* Ba3CaMgSi2N6 (No. 2): ML-HSE06 + SOC electron effective mass 0.76 m_e
* Ti(CO3)2 (No. 14): ML-r2SCAN meta-GGA ε_elec from r2SCAN 3.94
* KPt2(101) surface (No. 62): ML-r2SCAN meta-GGA electron work function 2.67 eV
* GaGe2 (I41/amd), (001) surface: ML-RPBE *OH adsorption energy ΔE from RPBE -0.07 eV
* Ge-Te-Sb glass (35 at.% Te and 25 at.% Sb, balance Ge): ML-r²SCAN+rVV10 (remark: a learned potential made the glass) density ρ 5.67 g/cc
* Fm-3m Ca(110) on Cmcm Ca3VN3(010): ML-r²SCAN+rVV10 with HSE06 band edges (remark: this method failed a lab check) electron barrier height 0.33 eV
* CdF2(110)/K(110) interface: ML-r²SCAN+rVV10 (remark: this method failed a lab check) interface separation energy 1.37 J m-2
* Ge(SeO3)2 (No. 205), manganese substituting for germanium: ML-r²SCAN with HSE06 band edges (remark: further charges may be stable) (0/-1) acceptor level above the valence band 3.68 eV